Predictions of a model fitted to DFT for materials that may not exist.

[ML-r²SCAN] solid solution of manganese in nickel at a temperature of 550 K: grain boundary segregation free energy = -0.2 eV
[ML-r²SCAN] CrTe2WAuS2 [R-3c]: bulk modulus = 58 GPa
[ML-r²SCAN] tetragonal Ni9SbAs2 [P4/mmm, no. 123]: estimated energy band gap = 0.0 eV
[ML-r²SCAN] cubic GaBeB [F-43m, no. 216]: estimated energy band gap = 0.0 eV
[ML-r²SCAN+rVV10 with HSE06 band edges] delafossite-type CuAlO2(01−12)/NiAl(110) interface: electron injection barrier = 1.7 eV
[ML-r²SCAN+rVV10 with HSE06 band edges] 6H SiC(0001)A covered by tetragonal TaO2(110), coincidence cell 2 (remark: this method failed a lab check): electron injection barrier = 1.3 eV
[ML-HSE06] orthorhombic lanthanum(III) telluride (La2Te3) [Pnma, no. 62], (100) surface plane, from the bulk band edges: E_vac − E_VBM = 5.3 eV
[ML-HSE06] tetragonal LaSr3H9 [P4/mmm, no. 123]: estimated energy band gap = 1.3 eV
[an ML model of a learned potential] Te0.74Ge0.15Si0.11 glass: density = 5.0 g/cm³
[ML-r²SCAN+rVV10] monoclinic Pb2GeSe4 [P2_1/c, no. 14], neutral V_Se center, selenium chemical potential at its upper limit: E_form = 1.2 eV
[ML-r²SCAN] orthorhombic OsSn2O6 [Cmmm, no. 65]: ΔHf = -1.6 eV per atom
[ML-r²SCAN] triclinic Cu3S2O10H2 [P-1, no. 2]: shear modulus of elasticity = 30 GPa
[ML-r²SCAN+rVV10] Te0.58Si0.25Ti0.09Ba0.08O1.92 glass (remark: a learned potential made the glass): Young's modulus (Y) = 49 GPa
[ML-r²SCAN and r²SCAN+rVV10] Se5I6Br4O30 [Pca21]: static dielectric constant = 12
[ML-r²SCAN+rVV10 with HSE06 band edges] single-layer ZrS3 contacted by Ni(100) (remark: this method failed a lab check): electron injection barrier = 0.2 eV
[ML-r²SCAN] hexagonal uranium metal (U) [P6_3/mmc, no. 194], isolated Mn impurity: E_sol relative to the pure solute element = 0.3 eV
[ML-r²SCAN] tetragonal Al7ZnSr2 [P-4m2, no. 115]: ΔHf = -0.3 eV per atom
[ML-HSE06 with spin–orbit coupling] GaSb0.625As0.375–AlSb heterointerface (substrate: InP(001)) (remark: this method failed a lab check): valence band discontinuity ΔEv (positive if higher in GaAs0.375Sb0.625) = 0.1 eV
[ML-r²SCAN+U] monoclinic Mn4O9P2(001) surface [P2_1/c, no. 14], from the bulk band edges: E_vac − E_VBM = 5.8 eV
[ML-r²SCAN+rVV10] cubic Bi2CdCa6I2Br6 [Pm-3m, no. 221] (remark: without LO-TO splitting): top zone-centre optical mode = 227 cm^-1
[ML-r²SCAN with hybrid band edges] GaN covered by Ge0.4Si0.6O2 (remark: a learned potential made the glass; this method failed a lab check): conduction band discontinuity ΔEc (positive if higher in Si0.6Ge0.4O2) = 2.5 eV
[ML-r²SCAN] fcc palladium, isolated Cu impurity: E_sol relative to the pure solute element = -0.2 eV
[ML-r²SCAN+rVV10 with HSE06 band edges] single-layer ZrSe2 contacted by Co(10-10) (remark: this method failed a lab check): electron injection barrier = 0.3 eV
[ML-r²SCAN+D3] Se0.5Sb0.22Te0.18Ge0.1 glass (remark: a learned potential made the glass): E_form = -0.1 eV per atom